delafossite CuCrO2(1-102) on a hexagonal CuI(10-10) substrate was studied in ML-r²SCAN+rVV10 with HSE06 band edges, where its VBM of CuCrO2 relative to CuI equals -0.7 eV.

cubic GaP(100) on a rhombohedral NaInSe2(10-11) substrate was studied in ML-r²SCAN+rVV10 with HSE06 band edges, where its VBM of GaP relative to NaInSe2 equals 1.0 eV.

orthorhombic RuSb2(101) on a trigonal BaSb2O6(10-11) substrate was studied in ML-r²SCAN+rVV10 with HSE06 band edges, where its VBM of RuSb2 relative to BaSb2O6 equals 3.7 eV.

Pnma SrCaSn(101) on Pnma BaCeO3(010) was studied in ML-r²SCAN+rVV10 with HSE06 band edges, where its VBM of SrCaSn relative to BaCeO3 equals 3.1 eV.

trigonal Hf2N2S(01-11) on a cubic AlAs(110) substrate was studied in ML-r²SCAN+rVV10 with HSE06 band edges, where its VBM of Hf2N2S relative to AlAs equals -0.5 eV.

SiC(110) [F-43m] on a cubic BaZrO3(100) substrate was studied in ML-r²SCAN+rVV10 with HSE06 band edges, where its VBM of SiC relative to BaZrO3 equals 2.1 eV.

Within ML-r²SCAN+rVV10 with HSE06 band edges, cubic AlSb(110) on a tetragonal La2O2Te(101) substrate is found to have a VBM of AlSb relative to La2O2Te of -0.4 eV.

zircon-type YVO4(110) on a hexagonal K3P(0001) substrate was studied in ML-r²SCAN+rVV10 with HSE06 band edges, where its VBM of YVO4 relative to K3P equals -3.9 eV.

Within ML-r²SCAN+rVV10 with HSE06 band edges, rhombohedral BaTiF6(11-20) on a hexagonal GaS(0001) substrate is found to have a VBM of BaTiF6 relative to GaS of -4.6 eV.

Within ML-r²SCAN+rVV10 with HSE06 band edges, layered LiNbO2(0001) on a tetragonal Sr2TiO4(001) substrate is found to have a VBM of LiNbO2 relative to Sr2TiO4 of 2.7 eV.

rhombohedral BaTiO3(11-20) on an orthorhombic SnS(100) substrate was studied in ML-r²SCAN+rVV10 with HSE06 band edges, where its VBM of BaTiO3 relative to SnS equals -2.9 eV.

Within ML-r²SCAN+rVV10 with HSE06 band edges, cubic CsPbBr3(110) on a SiO2(001) [P4_12_12] substrate is found to have a VBM of CsPbBr3 relative to SiO2 of 4.3 eV.

cubic MgAl2O4(110) on a tetragonal CuGaSe2(103) substrate, coincidence cell 4 was studied in ML-r²SCAN+rVV10 with HSE06 band edges, where its VBM of MgAl2O4 relative to CuGaSe2 equals -3.4 eV.

Within ML-r²SCAN+rVV10 with HSE06 band edges, cubic ZnGa2O4(100) on a cubic InP(110) substrate, coincidence cell 2 is found to have a VBM of ZnGa2O4 relative to InP of -2.8 eV.

R-3c LaAlO3(10-14) on Pbam PbZrO3(001) was studied in ML-r²SCAN+rVV10 with HSE06 band edges, where its VBM of LaAlO3 relative to PbZrO3 equals -0.9 eV.

Within ML-r²SCAN+rVV10 with HSE06 band edges, hexagonal MgTe(10-10) on a tetragonal Pb2ZrTiO6(110) [perovskite (100)] substrate is found to have a VBM of MgTe relative to Pb2ZrTiO6 of 1.9 eV.